Sr8SiAg4Sn7 (I4mm, No. 107) was studied in ML-r²SCAN, where its predicted band-gap energy equals 0.00 eV. Within an ML model of the study of adsorption in HSE06 (starting from r²SCAN's structures), the (105) surface plane of Ag2MgGeS4 (I-4, No. 82) is found to have an energy of hydrogen adsorption with the Heyd–Scuseria–Ernzerhof (HSE06) functional of 0.53 eV. Within ML-r²SCAN, LaHfCd2 (P2/m, No. 10) is found to have a shear modulus of 26.1 GPa. Within ML-r²SCAN+rVV10, tetragonal ThOTe(001) grown on trigonal MgI2(0001) (remark: this method failed a lab check) is found to have a work of separation (WoS) of 0.22 J/m². monolayer TiS3 on Pb(100) was studied in ML-r²SCAN+rVV10 with HSE06 band edges (remark: this method failed a lab check), where its Ec − EF at the interface equals 0.20 eV. Within ML-HSE06, a substitutional iron impurity at the calcium site in CaB4S7 (Pmn21, No. 31) (remark: further charges may be stable) is found to have a (0/-) charge transition level above the VBM of 2.61 eV. A substitutional antimony impurity at the tin site in LiSn(PO4)(OH) (P-1, No. 2) was studied in ML-r²SCAN with HSE06 band edges (remark: further charges may be stable), where its (+/0) charge transition level above the VBM equals 2.96 eV. Within an ML model of a dielectric-dependent hybrid + spin-orbit coupling, a SrTiO3/Ca0.5Ba0.5HfO3 heterostructure on PbSnO3(001) (remark: this method failed a lab check) is found to have a conduction band offset Ec(Ba0.5Ca0.5HfO3) − Ec(SrTiO3) of 1.96 eV. Within ML-r²SCAN on a learned potential's paths, interstitial zirconium (Zr_{i}) diffusion in ZrTa2Fe3 (P4/mmm, No. 123) (path: the easiest) is found to have a migration energy of 0.69 eV. Within ML-r²SCAN, AuGa2 on top of GaN(10-10) is found to have an interfacial energy σ of 1.20 J/m². Within ML-r²SCAN+rVV10 with HSE06 band edges, antisite sulfur on the antimony sublattice in heteromorphite (Pb7Sb8S19) (remark: further charges may be stable) is found to have a (+/0) charge transition level above the VBM of 0.63 eV. Within ML-r²SCAN+U, La3AcRe4O14 (R-3m, No. 166) is found to have a formation enthalpy of -2.70 eV atom⁻¹.